Surrogate-model predictions

Within estimated HSE06, a single Cl atom replacing C adjacent to a single F atom replacing C in 4H-SiC is found to have a pair binding energy for a Fermi level at the conduction band's bottom of 1.69 eV.
Within estimated HSE06, vacancy-assisted As on O sites (with V_O) in charge state -1 in rock-salt MgO is found to have a diffusion barrier of 4.84 eV.
Within ML-predicted r2SCAN, the N interstitial in charge state +3 in HfO2 in Pca21 (polar orthorhombic) is found to have a migration barrier of 0.89 eV.
Si in interstitial configuration in the +2 charge state in germanium was studied in ML-estimated HSE06, where its activation energy for migration equals 1.1 eV.
Within ML-predicted r2SCAN, the 0 state of diffusing Pt interstitials in zinc-blende ZnS is found to have an activation energy for migration of 0.86 eV.
Within ML-HSE06, the Ge_C-I_C complex in diamond (C) is found to have a complex binding energy for total charge +2 of -0.7 eV.
Within ML-estimated HSE06, the first-neighbour pair formed by the Pt_Si substitutional defect and the Cu_i defect in silicon is found to have a charge-conserving binding energy for Pt_Si(-1) + Cu_i(+1) → Pt_Si–Cu_i(0) of 0.85 eV.
Within ML-predicted HSE06, a single Mn interstitial next to a single Cl atom replacing O in C-type Y2O3 is found to have a fixed-charge binding energy (q = -1) of 0.46 eV.
Within ML-HSE06, I substituting O and migrating via a O vacancy in charge state +3 in TiO2 (anatase) is found to have a migration enthalpy of 2.33 eV.
Within surrogate HSE06, the 1NN complex of an extra O atom between lattice sites with substitutional S on the O site in bixbyite In2O3 (remark: shallow levels aren't counted) is found to have a (+5/+2) level measured from the valence band maximum of 0.91 eV.
Within estimated HSE06, an extra Cr atom between lattice sites and a single Be interstitial side by side in bulk 2H-WS2 is found to have an energy lowering upon pairing, Be_i(0) + Cr_i(0) → Be_i–Cr_i(0) of 0.74 eV.
Within ML-estimated HSE06, the Te_O-Zr_Cu pair in cuprite Cu2O is found to have a binding energy when E_F lies at the conduction band's bottom of 0.3 eV.
Within estimated HSE06, the first-neighbour pair formed by a single F atom replacing O and interstitial F in beta-Ga2O3 in C2/m is found to have a binding energy evaluated at the conduction band's bottom of 1.17 eV.
Be on Ge's site next to W on Ge's site in hexagonal GeO2 was studied in estimated HSE06, where its binding energy of the complex formed via Be_Ge(0) + W_Ge(+2) → Be_Ge–W_Ge(+2) equals 0.7 eV.
A defect pair of vanadium substituting for silicon and boron substituting for germanium in zinc blende Si0.5Ge0.5 (ordered alloy) was studied in ML-predicted hybrid DFT (HSE06), where its complex binding energy (positive = bound) for Fermi level at the conduction band minimum equals -0.31 eV.
The interstitial La atom [+3] in CdTe in F-43m (zinc-blende) was studied in estimated HSE06, where its long-range migration barrier equals 1.14 eV.
Within ML-predicted HSE06, the 1NN complex of Mg occupying one B site with O occupying one As site in cubic BAs in F-43m (remark: shallow levels aren't counted) is found to have a E(-1/-2) − E_VBM of 1.81 eV.
Within ML-estimated r2SCAN, Al migration by the interstitial mechanism in ZrO2 in P42/nmc (tetragonal, charge +3) is found to have a hopping barrier for long-range diffusion of 2.11 eV.
Be replacing an Al atom next to a Li atom occupying an Al site in theta-Al2O3 in C2/m was studied in ML-HSE06 (remark: shallow levels aren't counted), where its thermodynamic -2/-3 level above the valence band equals 2.56 eV.
A nearest-neighbor pair of substitutional W on the Ga sublattice and Ca in place of one Ga atom in wurtzite GaN in P63mc was studied in ML-HSE06, where its binding energy (positive if they attract) (Ca_Ga(-1) + W_Ga(+1) → Ca_Ga–W_Ga(0)) equals 0.68 eV.
Within ML-HSE06, a nearest-neighbor pair of interstitial iron and scandium in place of one aluminum atom in wurtzite AlN is found to have a binding energy of the complex formed via Sc_Al(0) + Fe_i(+1) → Sc_Al–Fe_i(+1) of 0.26 eV.
The Sn_In-K_i complex in CuAu-I ordered InGaAs2 in P-4m2 (an ordered alloy) was studied in ML-HSE06, where its binding energy for Sn_In(+1) + K_i(+1) → Sn_In–K_i(+2) equals -0.3 eV.
Te_N–V_N pair [+2] in orthorhombic Si2N2O was studied in ML-estimated r2SCAN, where its diffusion barrier equals 4.4 eV.
Within ML-HSE06, one As atom in place of a host O atom next to the Sb_Zn substitutional defect in wurtzite ZnO in P63mc (remark: shallow levels aren't counted) is found to have a transition level above valence band (+3/+2) of 0.26 eV.
The Re_Hf-Y_Zr complex in Hf0.5Zr0.5O2 in hafnia's polar orthorhombic form, with Hf and Zr in alternate (001) planes was studied in ML-estimated HSE06, where its complex binding energy, Re_Hf(+2) + Y_Zr(-1) → Re_Hf–Y_Zr(+1) equals 0.45 eV.
The nearest-neighbour configuration of interstitial O and the La-on-B substitution in zinc-blende BN was studied in ML-predicted HSE06 (remark: shallow levels aren't counted), where its +1/0 transition level relative to the CBM (downward) equals 4.7 eV.
Within ML-HSE06, the 1NN complex of Cu on the In sublattice with the Ta_In substitutional defect in zinc-blende InP (remark: shallow levels aren't counted) is found to have a ε(+1/0) referenced to the valence band edge of 0.04 eV.
Interstitial Ga diffusion in ZnTe in F-43m (zinc-blende, charge -1) was studied in ML-estimated r2SCAN, where its migration energy equals 0.88 eV.
N on O's site next to a vacancy of Sr in tetragonal SrTiO3 in I4/mcm was studied in ML-predicted HSE06, where its binding energy of the pair in charge state -3 equals -0.33 eV.
Within ML-HSE06, Ca on Si's site next to P on Si's site in α-quartz SiO2 (remark: shallow levels aren't counted) is found to have a transition level above valence band (+1/0) of 1.54 eV.
Within ML-HSE06, a Be interstitial paired with a Na atom at an interstitial site in fluorite CeO2 is found to have a binding energy with the Fermi level at mid-gap of 0.01 eV.
Within ML-estimated HSE06, a Ta atom occupying a Ca site next to a Ti_Ca substitution in CaF2 in Fm-3m (remark: shallow levels aren't counted) is found to have a -2/-3 level, VBM-referenced of 9.24 eV.